- SrPdPtGa2 (space group P4/nmm): ML-r²SCAN ΔHf -0.86 eV atom⁻¹
- Ag3AsS4 (space group I-42m), Ag and As on each other's sites, charge: 0: ML-r2SCAN+rVV10 defect formation energy E_form of a closely spaced antisite pair 2.75 eV
- AgMnAs2O7 (space group P21/c): ML-r2SCAN+U bulk modulus 75 GPa
- crystalline Mo3Ru/amorphous ZrO2 interface, interfacial oxygen 7 nm⁻²: ML-r²SCAN (remark: a learned potential made the glass) work of separation W_sep without relaxation 2.68 J m-2
- amorphous Si52Na30Ba18 oxynitride with 38% N: ML-r²SCAN (remark: a learned potential made the glass) total dielectric constant (electronic + ionic) 9.4
- amorphous SiO2/HfO2 with a mixed-oxide dipole layer (50% Al, 50% Nd): ML-r²SCAN (remark: a learned potential made the glass; this method failed a lab check; the HfO2 is largely crystalline) ΔVT -0.307 V
- amorphous HfxTi1−xO2 (x = 0.7)/InGaSb2 stack: ML-r2SCAN with hybrid band edges (remark: a learned potential made the glass; this method failed a lab check) CBO (insulator relative to the semiconductor) 2.24 eV
- Y4NiSe3 (space group I4/mmm): ML-r²SCAN predicted band gap 0.00 eV
- TaTi3P2N2 (20-1) (space group Cm): an ML model of the study of adsorption in HSE06+D4 (starting from r2SCAN's structures) ΔE_ads of N (HSE06-D4) -0.68 eV
- C8H4O8Hg2 (space group P213): ML-r2SCAN+rVV10 hole mass 8.8 m₀
- Hf2C (space group P42/mnm), (110) surface: ML-r²SCAN work function φ 3.53 eV
- monolayer WS2 on WSi2(110): ML-r2SCAN+rVV10 with HSE06 band edges (remark: this method failed a lab check) φBn 0.52 eV
- TiPt8 on diamond(111): ML-r2SCAN with HSE06 band edges (remark: this method failed a lab check) φBn 4.28 eV
- Fm-3m Au(100) on Pbcn W2C(111): ML-r2SCAN+rVV10 (remark: this method failed a lab check) work of separation per unit area 3.50 J m-2
- ZrBiSe (011) (space group Immm): ML-r2SCAN+rVV10 work function φ 4.55 eV
- YCu4Zn8 (112) (space group I4/mmm): ML-r²SCAN surface formation energy 1.39 J m-2
- CsLi11P4 (space group P1): ML-r2SCAN+rVV10, quasi-harmonic to first order average linear CTE at room temperature (r2SCAN) 27.2 ppm/K
- La4Pd2ThTe8 (space group C2): ML-HSE static k value 21.0
- Nb5Fe4P4 (space group I4/m): ML-r²SCAN electron-phonon resistivity at 300 K 82 micro-ohm cm
- melt-quenched amorphous 65.1Al2O3–18.3Li2O–16.5SiO2 (mol%): ML-r2SCAN with HSE06's shift (remark: a learned potential made the glass; this method failed a lab check) predicted Tauc gap 5.72 eV
- Ag2MoSe4 (space group I-42m): ML-r2SCAN+rVV10 hole mass 0.81 m₀
- CoAl/O-terminated diamond(111) metal-semiconductor junction: ML-r²SCAN areal energy density of the interface -4.86 J m-2
- FePt4Cu3 (114) (space group I4/mmm): ML-r²SCAN r2SCAN Ead(H2O) -0.55 eV
- ZrGa7Cu2Pd (space group R-3): ML-r²SCAN electron-phonon resistivity at 300 K 23.8 micro-ohm cm
- YNi/AlN(10-10) metal-semiconductor junction: ML-r²SCAN areal energy density of the interface 1.21 J m-2
- Zr3Ir on O-terminated diamond(111): ML-r²SCAN areal energy density of the interface -6.05 J m-2
- melt-quenched amorphous 44.9Ta2O5–27.5SiO2–18.8ZrO2–8.7SrO (mol%): ML-r2SCAN+rVV10 (remark: a learned potential made the glass) Young's modulus of elasticity 85 GPa
- GeSi2O6 (space group C2/c), Cl on O's site, in the growth that favours it most: ML-r2SCAN with HSE06 band edges (remark: further charges may be stable) ΔHf (EF = E_VBM + Eg/2) 1.64 eV
- ZnTe–CdxMg1−xSe (x = 0.625) heterointerface (substrate: InP(001)): ML-HSE06+SOC (remark: this method failed a lab check) conduction band offset of the second layer with respect to the first layer -1.18 eV
- crystalline Ta3RuN4 on amorphous HfSiO4 with 7 O/nm² between them: ML-r²SCAN (remark: a learned potential made the glass; this method failed a lab check) EWF 5.73 eV
- Ga2SbAs (space group Pmc21): ML-HSE predicted band gap 0.71 eV
- CaScTi3N5 (0001) (space group R3m): ML-r²SCAN surface formation energy 1.65 J m-2